Estimated by a model fitted to DFT

4H-SiC [P63mc], Co on C's site next to N on C's site | estimated HSE06 | pairing energy (EF = Ev + Eg/2, > 0 is attractive) 0.5 eV